Machine-learning estimates, not calculations

Calculations on mobile interstitial Pt [+4] in TiO2 (anatase) with ML-HSE06 yield a migration energy of 2.1 eV.

With surrogate HSE06, we obtain for a single Ca atom replacing Ga adjacent to an interstitial K atom in beta-Ga2O3 (remark: shallow levels aren't counted) a transition level above valence band (+1/0) of 0.5 eV.

Calculations on the Ti_Si-Li_i pair in 4H-SiC with ML-estimated HSE06 yield a binding energy (positive if they attract) (Ti_Si(-1) + Li_i(+1) → Ti_Si–Li_i(0)) of 1.14 eV.

Calculations on K in place of one Zr atom next to a Zr vacancy in monoclinic ZrO2 (P21/c) with ML-predicted HSE06 (remark: shallow levels aren't counted) yield a ε(-5/-7) referenced to the valence band edge of 2.94 eV.

Calculations on arsenic hopping via vacancies in HfO2 (Pca21) (polar orthorhombic, on O's site, paired with a vacancy of O, charge +1) with ML-predicted r2SCAN yield a rate-limiting migration barrier of 2.04 eV.

Calculations on Se on N's site next to Sn on Al's site in wurtzite AlN with surrogate HSE06 yield a binding energy, neutral complex from neutral partners of 2.16 eV.

Calculations on a Ni_i interstitial beside an extra, interstitial hydrogen atom in germanium with ML-estimated HSE06 yield a binding energy evaluated at mid-gap of 0.43 eV.

Calculations on C on O's site next to Na on Sn's site in litharge-type SnO with ML-HSE06 (remark: shallow levels aren't counted) yield a +5/+4 charge-state transition energy above the VBM of 0.3 eV.

Calculations on the Li_Sr-S_O pair in tetragonal SrTiO3 with surrogate HSE06 yield a binding energy (positive if they attract) (Li_Sr(-1) + S_O(+4) → Li_Sr–S_O(+3)) of 1.32 eV.

Calculations on a nearest-neighbor pair of P substituting for Si and Ag on the Si site in β-Si3N4 (P63/m) with ML-estimated HSE06 yield a binding energy (positive if they attract) (between neutral defects) of 4.87 eV.

Calculations on the nearest-neighbour pair of one Li atom in place of a host In atom and a single S atom replacing O in crystalline InGaZnO4, with Ga and Zn ordered in rows with surrogate HSE06 (remark: shallow levels aren't counted) yield a thermodynamic charge transition level (0/-2) from the valence band of 2.07 eV.

Calculations on K(Ti) diffusing via V(Ti) in Ti (hcp) with ML-estimated r2SCAN yield a migration barrier of 1.22 eV.